# Predictions of a model fitted to DFT for materials that may not exist (not simulated directly)

We ran ML-DFT (r2SCAN) on SnMg₃ [Pmmn] and found that its interband part of Im ε(ω) at a photon energy of 5 eV is 1.7.
We ran ML-DFT (r2SCAN) on ZnNiHf₂ [P4/mmm] and found that its interband part of Im ε(ω) at a photon energy of 5 eV is 10.
When CaZn [P4/mmm] is calculated with ML-DFT (r2SCAN), the interband part of Im ε(ω) at a photon energy of 5 eV is 3.7.
We ran ML-r²SCAN+U on TcIrO₄ [C2/m] and found that its interband part of Im ε(ω) at a photon energy of 5 eV is 6.3.
We ran ML-DFT (r2SCAN) on Au₃Pd₂₃Cu₃Al₁₈ [I-4] and found that its interband part of Im ε(ω) at a photon energy of 5 eV is 5.9.
We ran ML-r²SCAN+rVV10 on Bi₃SnIn₅ [P-43m] and found that its interband part of Im ε(ω) at a photon energy of 5 eV is 3.9.
We ran ML-DFT (r2SCAN) on Nb₃YC₃ [P-6m2] and found that its interband part of Im ε(ω) at a photon energy of 5 eV is 11.
When Cr₂AuS₄ [Fd-3m] is calculated with ML-DFT (r2SCAN), the interband part of Im ε(ω) at a photon energy of 5 eV is 6.6.
When Ba2Zn3Zr [Fmmm] is calculated with ML-DFT (r2SCAN), the interband part of Im ε(ω) at a photon energy of 5 eV is 4.2.
When Sn₂Sr₂Ba₃ [Immm] is calculated with ML-DFT (r2SCAN), the interband part of Im ε(ω) at a photon energy of 5 eV is 3.7.
We ran ML-DFT (r2SCAN) on ZrTi₂Ca₃As₆ [C2/m] and found that its interband part of Im ε(ω) at a photon energy of 5 eV is 9.
We ran ML-DFT (r2SCAN) on Rh₂TaTi [P4/mmm] and found that its interband part of Im ε(ω) at a photon energy of 5 eV is 14.
We ran ML-DFT (r2SCAN) on IrGaLa₂Ca₂ [C2/c] and found that its interband part of Im ε(ω) at a photon energy of 5 eV is 6.0.
When Hf2YSi [Cmcm] is calculated with ML-DFT (r2SCAN), the interband part of Im ε(ω) at a photon energy of 5 eV is 8.0.
When V₄CAg₅ [P4/mmm] is calculated with ML-DFT (r2SCAN), the interband part of Im ε(ω) at a photon energy of 5 eV is 6.5.
When Be₂PuSi₂ [I4/mmm] is calculated with ML-DFT (r2SCAN), the interband part of Im ε(ω) at a photon energy of 5 eV is 11.
When Nb3MnB7 [P6/mmm] is calculated with ML-DFT (r2SCAN), the interband part of Im ε(ω) at a photon energy of 5 eV is 10.
We ran ML-r²SCAN+rVV10 on In₆GeY₂ [Amm2] and found that its interband part of Im ε(ω) at a photon energy of 5 eV is 5.1.
We ran ML-DFT (r2SCAN) on RuIrZn₂Sc [Cmmm] and found that its interband part of Im ε(ω) at a photon energy of 5 eV is 10.
When Sc2AsPt10F [I-42m] is calculated with ML-DFT (r2SCAN), the interband part of Im ε(ω) at a photon energy of 5 eV is 8.2.
We ran ML-DFT (r2SCAN) on PdGa₅Ta₆ [Immm] and found that its interband part of Im ε(ω) at a photon energy of 5 eV is 11.
We ran ML-DFT (r2SCAN) on scandium monoselenide (ScSe) [P6₃/mmc] and found that its interband part of Im ε(ω) at a photon energy of 5 eV is 7.6.
When Pd₉Y₂Si [P4/mmm] is calculated with ML-DFT (r2SCAN), the interband part of Im ε(ω) at a photon energy of 5 eV is 9.
When ordered TcSn₄As₂.₄P₁.₆ [I4/m] is calculated with ML-DFT (r2SCAN), the interband part of Im ε(ω) at a photon energy of 5 eV is 10.
We ran ML-DFT (r2SCAN) on Ca3La4Ga6Ge6C7 [P21/m] and found that its interband part of Im ε(ω) at a photon energy of 5 eV is 8.2.
We ran ML-DFT (r2SCAN) on AlPt₃Pd₄ [P4/mmm] and found that its interband part of Im ε(ω) at a photon energy of 5 eV is 5.1.
When BaSrIrAl [R3m] is calculated with ML-r²SCAN+rVV10, the interband part of Im ε(ω) at a photon energy of 5 eV is 2.6.
When SnAl [P-1] is calculated with ML-DFT (r2SCAN), the interband part of Im ε(ω) at a photon energy of 5 eV is 3.3.
We ran ML-DFT (r2SCAN) on Y2CuAl [Fm-3m] and found that its interband part of Im ε(ω) at a photon energy of 5 eV is 6.4.
We ran ML-r²SCAN+rVV10 on CuSb₂TePdSe [Cccm] and found that its interband part of Im ε(ω) at a photon energy of 5 eV is 6.4.
When AlPd₃Ca₂ [R-3m] is calculated with ML-DFT (r2SCAN), the interband part of Im ε(ω) at a photon energy of 5 eV is 4.9.
When Ti6Pt7Al16 [Fm-3m] is calculated with ML-DFT (r2SCAN), the interband part of Im ε(ω) at a photon energy of 5 eV is 9.